| formula | space group | method | lowest bulk plasmon energy [eV] |
|---|---|---|---|
| hexagonal Zr<sub>5</sub>AlPb<sub>3</sub> intermetallic | P6<sub>3</sub>/mcm | ML-r2SCAN | 16 |
| triclinic Mg<sub>3</sub>As<sub>2</sub>P<sub>2</sub>Ru<sub>5</sub> | P-1 | ML-r2SCAN | 21 |